Neural-network predictions for known or invented materials (not first-principles results)

ML-DFT (r2SCAN) predicts that monoclinic Bi₂TeF₄ (space group Cm, No. 8) has a static dielectric constant κ of 42.8.
ML-DFT (r2SCAN) gives the (001) facet of tetragonal BaMg₂IrAl (space group P4/mmm, No. 123) a work function φ of 2.52 eV.
ML-DFT (r2SCAN) gives monoclinic GeYO₄ (space group P2₁/c, No. 14) a mh* of 5.3 mₑ.
ML-r²SCAN+rVV10 with HSE06 band edges gives tetragonal CaHI(001) on a hexagonal WSe₂(0001) substrate a valence band offset ΔEv (positive if lower in WSe₂) of -1.64 eV.
ML-DFT (r2SCAN) predicts that silver containing dissolved hydrogen at 800 kelvin has a free energy of grain boundary segregation of 0.01 eV.
ML-DFT (r2SCAN) gives CoPtZn4 (space group P4/mmm) a plasma frequency ωp of 5.41 eV.
ML-RPBE gives the (0001) facet of hexagonal HfTi₃ (space group P6₃/mmc, No. 194) a DFT-RPBE adsorption energy E_ads of H of -1.04 eV.
ML-r²SCAN+U gives TaCa2O6 (space group P4/mmm) (at 300 K) an isotopically pure κph of 4.0 W m⁻¹ K⁻¹.
ML-r²SCAN and HSE06 predicts that monoclinic AgScSnS₃ (space group P2₁, No. 4) has a static dielectric constant κ of 25.6.
ML-r²SCANh gives Y5CuW8O32 (space group C2) a static dielectric constant κ of 14.5.
ML-hybrid DFT (HSE06) gives the (110) facet of tetragonal CaGdAlO₄ (space group I4mm, No. 107) (from the bulk band edges) an E_vac − E_VBM of 6.97 eV.
ML-HSE06 + spin-orbit coupling gives an InₓGa₁₋ₓAs (x = 0.625)/AlAs heterostructure, pseudomorphic on InP(110) (remark: this method failed a lab check) a valence band offset ΔEv (positive if lower in AlAs) of 0.46 eV.
ML-DFT (r2SCAN) predicts that the (310) facet of tetragonal HfFe₄NbSi₄ (space group P4/m, No. 83) has a work function φ of 4.41 eV.
ML-DFT (r2SCAN) gives La2Sc7Ga3 (space group P2/m) a shear modulus of 36.3 GPa.
ML-hybrid DFT (HSE06) predicts that tetragonal SrAsSe₂F (space group P4/nmm, No. 129) has an estimated bandgap of 0.27 eV.
ML-hybrid DFT (HSE06) predicts that Mg on Al's site in Al8SbAs7 (space group F-43m) (remark: further charges may be stable) has an acceptor ionization energy (0/1−) of 0.26 eV.
ML-DFT (r2SCAN) predicts that amorphous nickel-silicon (26 at.% Ni and 74 at.% Si) (remark: a learned potential made the glass) has a formation energy per atom of 0.07 eV/atom.
ML-r²SCAN+rVV10 predicts that the (-111) surface of Ge2TeSe5 (space group P1) has a surface formation energy of 0.26 J/m^2.
ML-DFT (r2SCAN) gives the (010) facet of monoclinic Sc₄CuAg₃S₈ (space group P2₁/c, No. 14) an E_vac − E_VBM of 5.56 eV.
ML-DFT (r2SCAN) gives Pu3CuSnTe7 (space group P63) a mh* of 2.07 mₑ.
ML-DFT (r2SCAN) predicts that CsAg2P3 (space group R-3m) has an electron effective mass of 0.33 mₑ.
ML-DFT (r2SCAN) gives amorphous Y-Nb-O (cation ratio Y:Nb = 54:46) (remark: a learned potential made the glass) a low-frequency dielectric constant of 21.4.
ML-r²SCAN+D3 predicts that amorphous gallium-silicon-sulfur (7 at.% Ga, 22 at.% Si and 71 at.% S) (remark: a learned potential made the glass) has a formation energy per atom of -0.50 eV/atom.
ML-r²SCAN+rVV10 gives orthorhombic RbInBiSb₃ (space group Pnma, No. 62) (temperature: 300) a directionally averaged lattice thermal conductivity κl at room temperature for a monoisotopic composition (Peierls–Boltzmann equation, r2SCAN) of 0.87 W m⁻¹ K⁻¹.
ML-HSE06 + spin-orbit coupling gives an AlₓGa₁₋ₓAs (x = 0.1875)/AlₓGa₁₋ₓSb (x = 0.0625) heterostructure, pseudomorphic on GaSb(001) (remark: this method failed a lab check) a conduction band offset ΔEc (positive if lower in Al₀.₁₈₇₅Ga₀.₈₁₂₅As) of 0.65 eV.
ML-r²SCAN+rVV10 with HSE06 band edges predicts that P3121 AlAsO4(0001) on Pmc21 AlInN2(010) [wurtzite (10-10)], fit 2 has a valence band offset ΔEv (positive if lower in AlInN₂) of -2.82 eV.
ML-r²SCAN+rVV10 with HSE06 band edges gives ZrS₂ monolayer in contact with Tl(10-10) (remark: this method failed a lab check) a Schottky barrier Φn of 0.28 eV.
ML-r²SCAN+rVV10 with HSE06 band edges predicts that ferroelectric orthorhombic HfO₂(110) on an orthorhombic AgCuS(001) substrate has a valence band offset ΔEv (positive if lower in AgCuS) of -2.89 eV.
ML-r²SCAN+rVV10 predicts that amorphous nickel-carbon-nitrogen (54 at.% Ni, 11 at.% C and 35 at.% N, 2.881 g/cm3) (remark: a learned potential made the glass) has a tensile modulus of 228 GPa.
ML-r²SCAN+rVV10 predicts that K6FeSe4 (space group P63mc) (remark: without LO-TO splitting) has a highest optical phonon frequency at Γ of 209 cm^-1.
ML-DFT (r2SCAN) gives the (001) surface of V2Co2Si4OsPt8 (space group Amm2) a surface formation energy of 1.88 J/m^2.
ML-HSE06 + spin-orbit coupling gives an Al₀.₂₅Ga₀.₇₅As₀.₈₇₅P₀.₁₂₅/In₀.₀₆₂₅Al₀.₉₃₇₅As₀.₅₆₂₅P₀.₄₃₇₅ heterostructure, pseudomorphic on GaAs(001) (remark: this method failed a lab check) a conduction band offset ΔEc (positive if lower in Al₀.₂₅Ga₀.₇₅As₀.₈₇₅P₀.₁₂₅) of -0.29 eV.